Values estimated by a neural network (not calculations):

We ran ML-HSE06 with spin–orbit coupling on a magnesium telluride/indium antimonide heterostructure on CdTe(001) (remark: this method failed a lab check) and found that its hole barrier from the first layer into the second is -1.43 eV.
We ran ML-HSE06 with spin–orbit coupling on an InxGa1−xP (x = 0.6875)/InxGa1−xAs (x = 0.3125) heterostructure on InP(001) (remark: this method failed a lab check) and found that its hole barrier from the first layer into the second is -0.39 eV.
We ran ML-HSE06 with spin–orbit coupling on an InxAl1−xAs (x = 0.875)/Zn0.75Cd0.25Se0.1875Te0.8125 heterostructure on AlSb(001) (remark: this method failed a lab check) and found that its hole barrier from the first layer into the second is 0.17 eV.
When Al0.6875Ga0.3125As0.4375P0.5625/In0.75Ga0.25As on In0.5Al0.5As0.3125P0.6875(110) is calculated with ML-HSE06 with spin–orbit coupling (remark: this method failed a lab check), the hole barrier from the first layer into the second is -0.74 eV.
We ran ML-HSE06 with spin–orbit coupling on CdS0.0625Se0.9375/In0.5625Ga0.4375As0.8125Sb0.1875 on InP(110) (remark: this method failed a lab check) and found that its hole barrier from the first layer into the second is -1.02 eV.
When a ZnxCd1−xSe (x = 0.25)/Al0.125Ga0.875As0.25Sb0.75 heterostructure on InP0.4375Sb0.5625(001) is calculated with ML-HSE06 with spin–orbit coupling (remark: this method failed a lab check), the hole barrier from the first layer into the second is -1.22 eV.
We ran ML-HSE06 with spin–orbit coupling on an In0.375Ga0.625As0.5Sb0.5/HgxZn1−xTe (x = 0.25) heterostructure on GaSb(110) (remark: this method failed a lab check) and found that its hole barrier from the first layer into the second is 0.28 eV.
We ran ML-HSE06 with spin–orbit coupling on a zinc selenide/Zn0.75Cd0.25S0.625Se0.375 heterostructure on Ge(110) (remark: this method failed a lab check) and found that its hole barrier from the first layer into the second is 0.29 eV.
When a gallium antimonide/InxAl1−xAs (x = 0.875) heterostructure on InP(001) is calculated with ML-HSE06 with spin–orbit coupling (remark: this method failed a lab check), the hole barrier from the first layer into the second is 0.81 eV.
When an InxGa1−xAs (x = 0.875)/InxAl1−xP (x = 0.8125) heterostructure on In0.625Ga0.375P(001) is calculated with ML-HSE06 with spin–orbit coupling (remark: this method failed a lab check), the hole barrier from the first layer into the second is 0.76 eV.
We ran ML-HSE06 with spin–orbit coupling on an In0.8125Ga0.1875As0.5625P0.4375/magnesium selenide heterostructure on Cd0.9375Mg0.0625S(110) (remark: this method failed a lab check) and found that its hole barrier from the first layer into the second is 1.75 eV.
We ran ML-HSE06 with spin–orbit coupling on Mg0.125Cd0.125Zn0.75O/Al0.3125Ga0.6875N on GaN(0001) (remark: this method failed a lab check) and found that its hole barrier from the first layer into the second is 0.27 eV.
When an In0.875Al0.125As0.75Sb0.25/InAs1−xSbx (x = 0.125) heterostructure on In0.4375Ga0.5625As(110) is calculated with ML-HSE06 with spin–orbit coupling (remark: this method failed a lab check), the hole barrier from the first layer into the second is 0.05 eV.
We ran ML-HSE06 with spin–orbit coupling on an InxGa1−xAs (x = 0.875)/HgxCd1−xSe (x = 0.125) heterostructure on ZnTe(001) (remark: this method failed a lab check) and found that its hole barrier from the first layer into the second is 0.67 eV.
When an aluminum phosphide/Zn0.3125Cd0.125Mg0.5625S0.375Se0.625 heterostructure on InP(001) is calculated with ML-HSE06 with spin–orbit coupling (remark: this method failed a lab check), the hole barrier from the first layer into the second is 0.87 eV.
When GaAs0.25Sb0.75/AlAs0.5625Sb0.4375 on GaSb(001) is calculated with ML-HSE06 with spin–orbit coupling (remark: this method failed a lab check), the hole barrier from the first layer into the second is 0.56 eV.